Approximate values from a learned model (not first-principles results)

Calculations on rhombohedral Li₄BiSc₃S₈(011̄8) surface [R3̄m] with ML-RPBE yield an O adsorption energy (RPBE) of 1.23 eV. Calculations on tetragonal Ba₅Ga₂Ge(211) surface [I4/mcm] with ML-RPBE yield a H adsorption energy (RPBE) of -0.51 eV. With ML-DFT (r2SCAN), we obtain for monoclinic Hf₄Nb₂Zn₂Sn₄O₁₉(100) surface [P2₁] an energy of fluorine adsorption with the regularized-restored SCAN (r²SCAN) functional of 0.25 eV. Calculations on the (001) surface of Cs3Ag [C2/m] with ML-RPBE yield a S adsorption energy (RPBE) of -1.68 eV. Calculations on orthorhombic SrCaPdAu(100) surface [Amm2] with ML-RPBE yield a H adsorption energy (RPBE) of -0.26 eV. Calculations on tetragonal ordered Ta₀.₅Nb₀.₅N(100) surface [P4/nmm] with an ML model of the study of adsorption in HSE06 (starting from r2SCAN's structures) yield a DFT-HSE06 adsorption energy of atomic hydrogen of -0.82 eV. With ML-RPBE, we obtain for monoclinic Ag₂CaGeSeS₃(010) surface [Cm] a H adsorption energy (RPBE) of 0.80 eV. Calculations on orthorhombic Ti₃MoAl(021) surface [Cmcm] with an ML model of the study of adsorption in HSE06+D4 (starting from r2SCAN's structures) yield a HSE06-D4 adsorption energy of CO of -3.52 eV. With an ML model of the study of adsorption in HSE06+D4 (starting from r2SCAN's structures), we obtain for monoclinic Ca₆Y₂In₄O₁₅(010) surface [Cc] a HSE06-D4 adsorption energy of OH of 0.57 eV. With ML-RPBE, we obtain for orthorhombic TiGe(111) surface [Cmcm] an O adsorption energy (RPBE) of -0.90 eV. Calculations on tetragonal Sc₃PdAu₂(111) surface [P4/mmm] with ML-RPBE yield a H adsorption energy (RPBE) of -0.45 eV. Calculations on monoclinic MnCu₇(010) surface [C2/m] with ML-DFT (r2SCAN) yield an energy of fluorine adsorption with the regularized-restored SCAN (r²SCAN) functional of -1.12 eV. Calculations on hexagonal FeGa₂(202̄1) surface [P6₃/mmc] with ML-RPBE yield a CO adsorption energy using the revised PBE functional of Hammer, Hansen and Nørskov of -1.29 eV. With ML-DFT (r2SCAN), we obtain for cubic AlFe₁₄Rh₂Au₂(110) surface [Pm3̄m] an energy of hydrogen adsorption with the regularized-restored SCAN (r²SCAN) functional of -0.68 eV. With an ML model of the study of adsorption in HSE06+D4 (starting from r2SCAN's structures), we obtain for tetragonal BaNb₂O₆(211) surface [P4/m] a ΔE_H* (HSE06+D4) of 0.18 eV. Calculations on the (010) surface of Ba3SrPd [Pmn21] with an ML model of the study of adsorption in HSE06 (starting from r2SCAN's structures) yield an E_ads of OH (HSE06) of -2.17 eV. Calculations on monoclinic Y₄₂Tl₆V₃N₂₁O₈(201̄) surface [P2₁/m] with ML-DFT (r2SCAN) yield a r2SCAN-calculated adsorption energy E_ads for CH₃ of -0.38 eV. With ML-RPBE, we obtain for rhombohedral P₇Pd₁₅Pt₅(011̄2) surface [R3̄] a H adsorption energy (RPBE) of -0.29 eV. Calculations on the (110) surface of PdCo5Ge2 [Immm] with an ML model of the study of adsorption in HSE06+D4 (starting from r2SCAN's structures) yield a ΔE_C* (HSE06+D4) of 2.08 eV. With ML-BEEF-vdW, on RPBE's structures, we obtain for the (110) surface of Hf3ZrO8 [C2/c] a ΔE_ads of H* (DFT, BEEF-vdW) of 1.24 eV. Calculations on monoclinic K₂Ti₆S₁₃(110) surface [C2/m] with an ML model of the study of adsorption in HSE06+D4 (starting from r2SCAN's structures) yield a HSE06-D4 adsorption energy of OH of 0.64 eV. With an ML model of the study of adsorption in HSE06 (starting from r2SCAN's structures), we obtain for the (103) surface of Li2CdSnS4 [I-4] a DFT-HSE06 adsorption energy of atomic sulfur of 0.30 eV. Calculations on the (100) surface of Cd2Hf3O8 [C2/m] with an ML model of the study of adsorption in HSE06+D4 (starting from r2SCAN's structures) yield a ΔE_O* (HSE06+D4) of 4.17 eV. Calculations on the (100) surface of Sr2P6O17 [P21] with an ML model of the study of adsorption in HSE06+D4 (starting from r2SCAN's structures) yield a ΔE_H* (HSE06+D4) of 1.11 eV. Calculations on trigonal ZnInPTe(0001) surface [P3m1] with ML-RPBE yield a H adsorption energy (RPBE) of 0.86 eV. Calculations on trigonal NaGdCu₂C₂(101̄0) surface [P3̄m1] with ML-RPBE yield a S adsorption energy (RPBE) of -2.05 eV. With ML-RPBE, we obtain for tetragonal VCu₂Ni(112) surface [P4/mmm] an O adsorption energy (RPBE) of -1.38 eV. Calculations on triclinic As₂S₇(101) surface [P1̄] with ML-DFT (r2SCAN) yield a r2SCAN-calculated adsorption energy E_ads for OH of 0.91 eV. With an ML model of the study of adsorption in HSE06 (starting from r2SCAN's structures), we obtain for monoclinic TlCeP₂S₆(102) surface [P2₁/c] an E_ads of CO (HSE06) of -0.22 eV. With an ML model of the study of adsorption in HSE06+D4 (starting from r2SCAN's structures), we obtain for the (100) surface of La3GaO6 [Cmc21] a HSE06-D4 adsorption energy of CH₃ of 1.19 eV. With an ML model of the study of adsorption in HSE06 (starting from r2SCAN's structures), we obtain for orthorhombic AcVO₄(010) surface [Pnma] a DFT-HSE06 adsorption energy of atomic hydrogen of 0.21 eV. Calculations on monoclinic PdPtGaAl(001) surface [P2₁] with an ML model of the study of adsorption in HSE06 (starting from r2SCAN's structures) yield a DFT-HSE06 adsorption energy of atomic hydrogen of -0.15 eV.